Estimates for ideal, clean interfaces

the cubic Fe<sub>3</sub>O<sub>4</sub> (100)/cubic ScAl<sub>3</sub> (110) interface was studied in surrogate r2SCAN+rVV10, where its interfacial work of separation equals 2.52 J/m^2. Within surrogate r2SCAN+rVV10, P42/mnm MoO2(001) on Fd-3m Y2Ti2O7(100) (remark: this method failed a lab check: work of separation) is found to have an interfacial work of separation of 1.99 J/m^2. the hexagonal Nb<sub>2</sub>GaC (0001)/cubic NiSi<sub>2</sub> (110) interface was studied in surrogate r2SCAN+rVV10, where its interfacial work of separation equals 4.41 J/m^2. Within surrogate r2SCAN+rVV10, the orthorhombic SrRuO<sub>3</sub> (010)/cubic ErSb (100) interface is found to have an interfacial work of separation of 2.99 J/m^2. Within surrogate r2SCAN+rVV10, the tetragonal CoSn<sub>2</sub> (100)/cubic HfMo<sub>2</sub> (111) interface is found to have an interfacial work of separation of 3.78 J/m^2. the trigonal NiTe<sub>2</sub> (0001)/hexagonal SrAg<sub>5</sub> (0001) interface was studied in surrogate r2SCAN+rVV10, where its interfacial work of separation equals 1.3 J/m^2. Within surrogate r2SCAN+rVV10, Pbcn V2C(010) on Pnma Ca2SiO4(100) (remark: this method failed a lab check: work of separation) is found to have an interfacial work of separation of 1.62 J/m^2. the rhombohedral HgIn (01-12)/hexagonal V<sub>2</sub>AlC (0001) interface was studied in surrogate r2SCAN+rVV10, where its interfacial work of separation equals 3.07 J/m^2. the monoclinic TaSb<sub>2</sub> (10-1)/trigonal Tm<sub>2</sub>O<sub>2</sub>S (0001) interface was studied in surrogate r2SCAN+rVV10 (remark: this method failed a lab check: work of separation), where its interfacial work of separation equals 0.65 J/m^2. the tetragonal MnPd (101)/tetragonal Mo<sub>2</sub>B (001) interface was studied in surrogate r2SCAN+rVV10, where its interfacial work of separation equals 4.04 J/m^2. Within surrogate r2SCAN+rVV10, the hexagonal PdTe (10-10)/tetragonal BiOBr (001) interface (remark: this method failed a lab check: work of separation) is found to have an interfacial work of separation of 0.18 J/m^2. the orthorhombic YCrO<sub>3</sub> (001)/cubic ScPtSb (110) interface was studied in surrogate r2SCAN+rVV10, where its interfacial work of separation equals 1.8 J/m^2. Within surrogate r2SCAN+rVV10, Pnma Ca2Ge(001) on Ama2 Sr2SnS4(010) is found to have an interfacial work of separation of 1.31 J/m^2. Within surrogate r2SCAN+rVV10, P63/mmc Mg(0001) on Fd-3m ZrMo2(110) is found to have an interfacial work of separation of 2.47 J/m^2. Within surrogate r2SCAN+rVV10, the cubic TiRu (100)/trigonal CaMg<sub>2</sub>Bi<sub>2</sub> (10-11) interface (remark: this method failed a lab check: work of separation) is found to have an interfacial work of separation of 1.98 J/m^2. the cubic LaRu<sub>2</sub> (110)/cubic AlAs (110) interface was studied in surrogate r2SCAN+rVV10 (remark: this method failed a lab check: work of separation), where its interfacial work of separation equals 2.19 J/m^2. Within surrogate r2SCAN+rVV10, the cubic Pd (111)/cubic Th (111) interface is found to have an interfacial work of separation of 4.68 J/m^2. the tetragonal NbPd<sub>3</sub> (112)/rhombohedral GaF<sub>3</sub> (0001) interface was studied in surrogate r2SCAN+rVV10 (remark: this method failed a lab check: work of separation), where its interfacial work of separation equals 1.97 J/m^2. the cubic Ta<sub>3</sub>Al<sub>2</sub>C (100)/tetragonal Fe<sub>2</sub>B (001) interface was studied in surrogate r2SCAN+rVV10, where its interfacial work of separation equals 4.35 J/m^2. the hexagonal HfB<sub>2</sub> (0001)/monoclinic Nb<sub>2</sub>O<sub>5</sub> (100) interface was studied in surrogate r2SCAN+rVV10 (remark: this method failed a lab check: work of separation), where its interfacial work of separation equals 3.53 J/m^2. Within surrogate r2SCAN+rVV10, Mg (0001) on top of MgB-terminated MgB<sub>2</sub> (10−14) (remark: this method has passed no lab check, and failed one on pairs that react) is found to have an interfacial work of separation of 1.73 J/m^2. Pbam Ti9Se2(010) on F-43m BeS(110) was studied in surrogate r2SCAN+rVV10 (remark: this method failed a lab check: work of separation), where its interfacial work of separation equals 0.98 J/m^2. the tetragonal RuO<sub>2</sub> (101)/W (100) (Im-3m) interface was studied in surrogate r2SCAN+rVV10, where its interfacial work of separation equals 4.94 J/m^2. Within surrogate r2SCAN+rVV10, the monoclinic NbAs<sub>2</sub> (001)/orthorhombic TiGe<sub>2</sub> (001) interface is found to have an interfacial work of separation of 2.84 J/m^2. the hexagonal Ti (0001)/cubic PtIn<sub>2</sub> (110) interface was studied in surrogate r2SCAN+rVV10, where its interfacial work of separation equals 3.22 J/m^2. Within surrogate r2SCAN+rVV10, the orthorhombic SrGd<sub>2</sub>O<sub>4</sub> (100)/trigonal CaZn<sub>2</sub>P<sub>2</sub> (0001) interface is found to have an interfacial work of separation of 0.7 J/m^2. I-42m Cu2CdGeTe4(110) on Ama2 Sr2GeSe4(010) was studied in surrogate r2SCAN+rVV10, where its interfacial work of separation equals 0.62 J/m^2. Within surrogate r2SCAN+rVV10, Ti(0001) on ZrSi(210) (FeB structure) (remark: this method has passed no lab check, and failed one on pairs that react) is found to have an interfacial work of separation of 3.78 J/m^2. Within surrogate r2SCAN+rVV10, the orthorhombic CrB<sub>4</sub> (101)/cubic Au (111) interface is found to have an interfacial work of separation of 2.46 J/m^2. P63/mmc Zr3Al3C5(0001) on Im-3m W(111) was studied in surrogate r2SCAN+rVV10, where its interfacial work of separation equals 3.26 J/m^2. the tetragonal ZrH<sub>2</sub> (101)/cubic BaZrO<sub>3</sub> (100) interface was studied in surrogate r2SCAN+rVV10 (remark: this method failed a lab check: work of separation), where its interfacial work of separation equals 1.44 J/m^2. Within surrogate r2SCAN+rVV10, I4/mmm In(101) on Pmn21 WTe2(001) is found to have an interfacial work of separation of 0.48 J/m^2.